ZnSi3As2PtS5 (space group Cmc21) by ML-r2SCAN+rVV10 -> elastic modulus c44 13.6 GPa